README: all listed values are machine-learned estimates of what the stated method would give and should not be cited as calculations or measurements. Some random noise has been added.

This section concerns the HfGe2/Si(110) heterointerface hosting interstitial Mn (remark: an idealized interface), whose segregation energy (final minus initial energy as the dopant leaves the semiconductor interior for the best interface site) in surrogate r2SCAN meta-GGA is about -2.14 eV.
What does surrogate r2SCAN meta-GGA give for the interfacial segregation energy (energy at the preferred interface site, taking the semiconductor interior as zero) of an interstitial Na atom at the interface of TiNi2Ga (relaxed from COD 1522461) on Si(100) (remark: an idealized interface)? -0.5 eV.
We consider the ($\mathrm{Bi_{O}}$–$\mathrm{Fe_{i}}$) defect complex in Cu$_2$O (copper(I) oxide) (Pn$\bar{3}$m, No. 224), for which the surrogate HSE06 hybrid DFT binding energy E$_b$ (positive means attraction) for neutral pair from neutral constituents is 1.2 eV.
Density functional theory with surrogate r2SCAN meta-GGA puts the segregation energy (dopant energy at the best interface site minus that inside the semiconductor) for one S atom in an interstitial position in the interfacial region of Cu/Si(100) (remark: an idealized interface) at about -2.13 eV.
Within surrogate HSE06 hybrid DFT, the binding energy of the complex (isolated defects minus complex) for neutral defects for the silver-platinum pair (Ag(i)–Pt(Ge)) in zinc-blende Si0.5Ge0.5 (modeled as an ordered alloy) comes to 1.5 eV.
The surrogate r2SCAN meta-GGA number for the best-site segregation energy (interface minus semiconductor interior) of Cu at an interstitial site placed at the Li (bcc)-on-Si(100) interface (remark: an idealized interface) is about -0.12 eV.
In surrogate r2SCAN meta-GGA, the segregation energy (dopant energy at the best interface site minus that inside the semiconductor) associated with a substitutional Te atom at the Ir (fcc)/Ge(100) interface (remark: an idealized interface) is about -1.8 eV.
